Rough figures, taken from calculations and perturbed at random.

Approximate HSE06 | a hafnium–tin defect pair (Hf_In–Sn_Ga) in InGaZnO₄ (IGZO) (P2/m, no. 10, long-range-ordered alloy) (remark: Hf_In–Sn_Ga(+2) can rearrange into a lower defect) | pairing energy (positive means attraction) for E_F = E_v + E_g/2 | about -0.25 eV
As for a hafnium–zirconium defect pair (Hf_Al–Zr_Al) in corundum (alumina), the pairing energy (positive means attraction) for Hf_Al⁰ + Zr_Al⁰ -> (Hf_Al-Zr_Al)⁰ with approximate PBE0 comes out at 1.69 eV.
For Ge on In's site next to Ti on In's site in bixbyite In2O3 (Ia-3), we find the approximate PBE0 pairing energy (positive means attraction) for Ge_In⁺ + Ti_In⁺ -> (Ge_In-Ti_In)²⁺ to be -0.2 eV.
For a boron–chlorine defect pair (B_C–Cl_C) in 4H-silicon carbide (P6₃mc, no. 186), the approximate r2SCAN pairing energy (positive means attraction) for B_C⁻ + Cl_C²⁺ -> (B_C-Cl_C)⁺ is about 0.73 eV.
In the approximate HSE06 description of Li on Zn's site next to Sn on Zn's site in wurtzite ZnO (P63mc) (remark: a level of Li_Zn(0) may be missing; Li_Zn probably holds its hole too weakly here), the pairing energy (positive means attraction) for p-type limit, E_F = E_v is about 1.16 eV.
With exchange and correlation described by approximate PBE0, the pairing energy (positive means attraction) for F_O⁻ + Hᵢ⁻ -> (F_O-Hᵢ)²⁻ for a fluorine–hydrogen defect pair (F_O–Hᵢ) in ZrSiO₄ (zirconium silicate) (I4₁/amd, no. 141) (remark: the host may rearrange around F_O(-1)) is 0.26 eV.
For a vacancy–hydrogen defect pair (V_Si–Hᵢ) in α-quartz silica (remark: v_Si–H_i(-1) may not be converged), the pairing energy (positive means attraction) for E_F = E_v + E_g/2 expected from approximate HSE06 is 3.7 eV.
Going by approximate PBE0, the pairing energy (positive means attraction) for F_O⁺ + V_O²⁺ -> (F_O-V_O)³⁺ for F on O's site next to a vacancy of O in Si2N2O (Cmc21) should be -0.88 eV.
The pairing energy (positive means attraction) for Si_Ga⁺ + Oᵢ⁰ -> (Si_Ga-Oᵢ)⁺ obtained with approximate PBE0 for a silicon–oxygen defect pair (Si_Ga–Oᵢ) in beta-gallium oxide (C2/m, no. 12) is 0.64 eV.
Approximate HSE06 predicts the pairing energy (positive means attraction) for C_As⁻ + Si_As⁻ -> (C_As-Si_As)²⁻ for a carbon–silicon defect pair (C_As–Si_As) in ZB gallium arsenide to be about -0.43 eV.
Estimated pairing energy (positive means attraction) for Be_B⁻ + V_B³⁻ -> (Be_B-V_B)⁴⁻ for a beryllium–vacancy defect pair (Be_B–V_B) in BN (boron nitride) (F4̄3m, no. 216) (remark: Be_B–v_B(-4) may not be converged; Be_B–v_B can rearrange into a lower defect; v_B(-3) may not be converged) (approximate HSE06): -2.24 eV.
Q: What is the approximate r2SCAN pairing energy (positive means attraction) for C_Si⁰ + Feᵢ⁰ -> (C_Si-Feᵢ)⁰ for a carbon–iron defect pair (C_Si–Feᵢ) in diamond cubic silicon (Fd3̄m, no. 227)? A: 0.07 eV.
Turning to a tellurium–vacancy defect pair (Te_P–V_Ga) in zincblende gallium phosphide (F4̄3m, no. 216) (remark: v_Ga can rearrange into a lower defect), the approximate HSE06 pairing energy (positive means attraction) for Te_P⁺ + V_Ga³⁻ -> (Te_P-V_Ga)²⁻ amounts to about 1.70 eV.
Entry for a hafnium–scandium defect pair (Hf_Al–Sc_Al) in wurtzite aluminum nitride: approximate HSE06 pairing energy (positive means attraction) for Hf_Al⁺ + Sc_Al⁰ -> (Hf_Al-Sc_Al)⁺ = about -0.15 eV.
Q: What is the approximate HSE06 pairing energy (positive means attraction) for Cl_S⁰ + V_S⁻ -> (Cl_S-V_S)⁻ for Cl on S's site next to a vacancy of S in 2H-WS2 (P63/mmc)? A: 0.6 eV.
